Read every value below as a machine-learned estimate of what the stated method would give, not as a calculation or measurement. Some random noise has been added.

Property: binding energy (positive if they attract) (between neutral defects); system: the (Re_Ge–Se_Ge) defect complex in zincblende Si0.5Ge0.5 (ordered alloy); ML-estimated HSE06 hybrid DFT value: 1.6 eV.
[ML-estimated HSE06 hybrid DFT] The attachment energy (one extra neutral interstitial joining a neutral cluster, positive if bound) for an interstitial scandium atom trapped by a monovacancy with one Al substituted in its first shell in Si is about 2.39 eV.
Our ML-estimated HSE06 hybrid DFT estimate of the pairing energy for neutral pair from neutral constituents (positive if bound) for Na on Ge's site next to interstitial B in diamond-cubic Ge (Fd-3m) is about 4.2 eV.
The ML-estimated HSE06 hybrid DFT result for the binding energy (positive if they attract) (between neutral defects) of a defect pair of vanadium in an interstitial position and sulfur in an interstitial position in α-germanium is about 0.8 eV.
In the case of a platinum–hafnium defect pair (Pt$_{\mathrm{i}}$–Hf$_{\mathrm{Si}}$) in Si-I, the complex binding energy (energy cost of separating the pair) for neutral defects from ML-estimated HSE06 hybrid DFT is 2.5 eV.
The ML-estimated HSE06 hybrid DFT functional places the binding energy E$_{b}$ (neutral defects, positive = bound) for interstitial Co next to interstitial Cu in zinc-blende SiGe (F-43m, an ordered alloy) at 0.63 eV.
Modelling the BAl2V cluster in diamond cubic Si (Fd-3m) with ML-estimated HSE06 hybrid DFT, one finds that the total binding energy (energy released on assembling the neutral cluster from isolated neutral defects) is about 2.74 eV.
We consider Se on Ge's site next to interstitial N in diamond-cubic Ge (Fd-3m), for which the ML-estimated HSE06 hybrid DFT pair binding energy (neutral defects, > 0 is attractive) is about 1.76 eV.
